Predictions of a model fitted to DFT for real and hypothetical materials (not first-principles results).

With ML-r²SCAN, we obtain for Sc₃MgCo₄ (R3̄m) a DOS at the Fermi level of 0.43 per eV per atom.

With ML-r²SCAN+U, we obtain for Mg₂ZnCu₂Ni₂PtO₁₁ (P4₂/nnm) a vib. free energy (100 K) of 68 meV/atom.

Calculations on Mn₂NiAg₂Pt₂Rh (I4/mmm) with ML-r²SCAN yield an asymptotic Curie temperature of 56 K.

Calculations on Fe₃Ni₃As₈P₄O₃₆ (P1̄) with ML-r²SCAN+U yield a Poisson's ratio σ of 0.28.

With ML-r²SCAN+U, we obtain for BaSrYGaO5 (Cmc21) an estimated minimum vertical gap between the valence and conduction bands of 4.1 eV.

Calculations on BaMgNiAs₂ (I4̄m2) with ML-r²SCAN (remark: probably metallic, and in good metals electrons carry most of the heat) yield a κph,min of 0.62 W/(m·K).

With ML-r²SCAN, we obtain for ScRhIn₄Ga (P4/mmm) a spectral reflectance R(λ) at 650 nm of 60 %.

Calculations on Na₂SrTi₂Nb₂Pb₄O₁₇ (P1) with ML-r²SCAN+rVV10 shifted to the HSE06 gap yield a lowest photon energy with direct absorption coefficient α_dir ≥ 10 μm⁻¹ of 3.0 eV.